Estimates from a network trained on simulations for possibly hypothetical materials:

Compound  Symmetry  Theory  Excess of the least direct gap over the band gap by DD-r2SCANH [eV]
Ca₇Zn₅O₁₂  P4/mmm  ML-DD-r2SCANH with spin-orbit coupling  0.34